Estimates, from a fitted model

Columns: ML-estimated bulk modulus [GPa]; ML-estimated thermal conductivity [W/(m K)]; ML-estimated heat of formation [eV atom⁻¹]; ML-estimated highest phonon frequency [THz]
BaF9Na3Sn: 39.9, 1.28, -3.20, 17.0
SrCoZnSbAs: 58, 4.00, -0.61, 7.57
Na3NbO8: 43.6, 1.74, -1.57, 26.3
BRb (space group P-43n): 14.8, 8.1, 0.14, 25.6
CuP3: 80, 6.4, -0.16, 14.9
Ge0.9966Te0.98S0.02: 36.2, 1.64, -0.22, 4.64
Ni2O8SrTa2 (space group R-3): 144, 2.69, -2.60, 26.2
LuS2Si: 70, 11.8, -1.50, 13.3
BrFeO: 32.6, 6.9, -1.25, 18.3
AgInO6Si2: 121, 3.09, -2.39, 31.5
CoIn2O4 (cobalt indate) (space group Fd-3m): 176, 8.0, -1.75, 19.1
Al2Ge2O8Pb: 73, 2.18, -2.42, 29.5
As5Ge3Sb3Tb4: 70, 6.5, -0.79, 7.30
Os3P: 335, 13.3, -0.09, 12.1
CaTi0.8Mn0.2F6: 42.4, 2.91, -3.70, 20.3
Mg3O8Ta2: 144, 4.29, -3.13, 25.4